Estimates for ideal, clean interfaces

Crystal, Functional, Remark, Work of interfacial separation [J m-2]
hexagonal PtSn(101̄1) on top of hcp lutetium(0001), surrogate r²SCAN+rVV10, -, 3.83
cubic MgAu(110) on top of orthorhombic bismuth vanadate (010), surrogate r²SCAN+rVV10, this method failed a lab check: work of separation, 1.11
hexagonal thulium(101̄0) on top of tetragonal dizirconium silicide (001), surrogate r²SCAN+rVV10, -, 3.12
tetragonal lead titanate (100) on top of rhombohedral potassium lutetium sulfide (101̄4), surrogate r²SCAN+rVV10, -, 1.56
orthorhombic AlGaN₂(010) [wurtzite (10-10)] on top of cubic cadmium sulfide (110), surrogate r²SCAN+rVV10, -, 1
Im-3m Na(100) on F-43m SiC(100), surrogate r²SCAN+rVV10, this method failed a lab check: work of separation, 2.45
hexagonal zinc oxide (101̄0) on top of orthorhombic magnesium silicon nitride (100), surrogate r²SCAN+rVV10, -, 3.6
orthorhombic YGe₃(010) on top of tetragonal thallium indium diselenide (110), surrogate r²SCAN+rVV10, this method failed a lab check: work of separation, 1.64